According to ML-r2SCAN, the (010) face of Mg<sub>23</sub>GeN<sub>16</sub> (P1) has an E<sub>vac</sub> − E<sub>VBM</sub> of 3.35 eV.
At the ML-r2SCAN level, a neutral Au monovacancy (VAu) in AuN2 (Pa-3, no. 205) (μ_Au at the Au-rich limit) shows an E<sub>f</sub> of 0.12 eV.
According to ML-r2SCAN+rVV10, Cs6HBr2I3 (C2/m) has a hole effective mass m<sub>p</sub>* of 16.7 m_0.
At the ML-r2SCAN+rVV10 level, Cd(0001) on TiB(210) (FeB structure) (remark: this method failed a lab check) shows an interface separation energy of 1.97 J/m².
According to ML-r2SCAN+rVV10, Rb3NaGe2S7 (P42/m) (remark: without LO-TO splitting) has a highest Γ-point phonon frequency of 462 cm⁻¹.
According to ML-r2SCAN+rVV10, the (31-3) face of AgMg<sub>2</sub>InO<sub>4</sub> (Cm) has a surface energy per unit area of 1.26 J/m².
According to ML-r2SCAN with HSE06 band edges, a cobalt-on-gallium substitution (Co<sub>Ga</sub>) in ordered Ga<sub>0.5</sub>Al<sub>0.5</sub>As (P-4m2) (remark: further charges may be stable) has a transition level ε(0/−1) measured from the VBM of 0.32 eV.
At the ML-r2SCAN level, Zr<sub>4</sub>ZnSiAs<sub>2</sub> (P-6m2) shows a plasma energy of 2.68 eV.
At the ML-r2SCAN level, non-crystalline 30.6Al<sub>2</sub>O<sub>3</sub>–38.8SiO<sub>2</sub>–18.7Ta<sub>2</sub>O<sub>5</sub>–11.9TiO<sub>2</sub> (mol%) (remark: a learned potential made the glass) shows an estimated band gap including tail states of 3.36 eV.
According to ML-r2SCAN+rVV10, the (100) surface of Ca2BeSb2 (Ibam) has an E<sub>vac</sub> − E<sub>VBM</sub> of 3.48 eV.
According to ML-r2SCAN, the (110) surface of LiRhSn2 (Fm-3m) has a WF of 3.91 eV.
At the ML-r2SCAN with HSE06's shift level, non-crystalline Si<sub>0.47</sub>La<sub>0.41</sub>Ca<sub>0.12</sub>O<sub>0.67</sub>N<sub>0.67</sub> (remark: a learned potential made the glass; this method failed a lab check) shows an estimated E<sub>Tauc</sub> of 3.79 eV.
According to ML-r2SCAN, the (110) face of AgSiO(AsO<sub>4</sub>) (C2/c) (from the bulk band edges) has an E<sub>vac</sub> − E<sub>VBM</sub> of 6.94 eV.
According to ML-r2SCAN, Pt<sub>7</sub>Bi (Fm-3m) has a formation energy of 0.00 eV atom⁻¹.
At the ML-r2SCAN level, the (20-1) surface of YAl3Ga2 (C2/m) shows a WF of 4.00 eV.
According to ML-r2SCAN+rVV10, the (012) surface of P4Se3S3 (Pmc21) has a surface energy per unit area of 0.21 J/m².